# Surrogate-model predictions (not calculations)

Within ML-r2SCAN+rVV10, KNa2VO4 [I-42m] (temperature: 300) is found to have a mean lattice thermal conductivity with one isotope of each element at 300 K by the Boltzmann equation in r2SCAN of 2.38 W/(m K).